Values estimated by a neural network for known or invented materials (not simulated directly):

Crystal & Space group & Method & Result \\
\hline
Al2SO4(SeO3)2 & Pnma, orthorhombic & ML-r2SCAN + spin-orbit coupling & r2SCAN band gap with spin-orbit coupling 5.08 eV \\
MgF2(100) with an YGe(010) overlayer & - & ML-r2SCAN+rVV10 & interfacial dipole energy -0.60 eV \\
Cr2PO4 & C2, monoclinic & ML-r2SCAN+rVV10 & atomisation energy per atom including spin-orbit effects 5.43 eV per atom \\
Sr2Ca9GeSeO11 & C2/c, monoclinic & ML-r2SCAN & average phonon wavenumber 263 1/cm \\